According to ML-DFT-HSE06, Sr$_{3}$AlZrTaO$_{9}$ (P3m1, No. 156) has a high-frequency relative permittivity of 3.9.
According to ML-r²SCANh, MgCu$_{4}$O$_{5}$ (Cmc2$_{1}$, No. 36) has a high-frequency relative permittivity of 5.2.
According to ML-DFT-r2SCAN, Al$_{2}$V$_{4}$O$_{13}$ (P$\bar{1}$, No. 2) has a high-frequency relative permittivity of 4.2.
According to ML-DFT-HSE06, Ba$_{3}$SrMg$_{2}$Mo$_{2}$O$_{12}$ (R3m, No. 160) has a high-frequency relative permittivity of 4.3.
According to ML-r²SCANh, Zr(CN$_{2}$)F$_{2}$ (P4/mmm, No. 123) has a high-frequency relative permittivity of 3.4.
According to ML-DFT-HSE06, AgNb(VO$_{4}$)$_{2}$ (C2/m, No. 12) has a high-frequency relative permittivity of 4.2.
According to ML-DFT-r2SCAN, Mg$_{17}$CoO$_{18}$ (P$\bar{3}$m1, No. 164) has a high-frequency relative permittivity of 3.2.
According to ML-r²SCAN and r²SCAN+rVV10, InAsS3 (P-31m) has a high-frequency relative permittivity of 9.
According to ML-DFT-r2SCAN, Pb$_{16}$MnZr$_{15}$O$_{48}$ (P1, No. 1) has a high-frequency relative permittivity of 5.5.
According to ML-DFT-r2SCAN, CaTiGe2O7 (C2) has a high-frequency relative permittivity of 3.9.
According to ML-r²SCAN and r²SCAN+rVV10, Sr$_{4}$CaMg$_{2}$ZnSe$_{8}$ (Cm, No. 8) has a high-frequency relative permittivity of 5.1.
At the ML-r²SCAN and r²SCAN+rVV10 level, AgAl$_{5}$Se$_{8}$ (F$\bar{4}$3m, No. 216) shows a high-frequency relative permittivity of 7.2.